Rough figures, taken from calculations and perturbed at random

Q: What does approximate HSE06 give for Si substituting for C paired with Al occupying one Si site at nearest-neighbour distance in 4H-SiC?
A: The binding energy with pair and constituents neutral is 0.74 eV.

Q: What does approximate HSE06 give for the nearest-neighbour configuration of a single Fe atom replacing Ga and the Li_i defect in wurtzite GaN?
A: The binding energy of the complex formed via Fe_Ga(-1) + Li_i(+1) → Fe_Ga–Li_i(0) is 0.87 eV.

Task: estimate the approximate HSE06 result for the Zn_Si-Co_i pair in diamond cubic Si.
Answer: binding energy (positive if they attract) (between neutral defects) 1.87 eV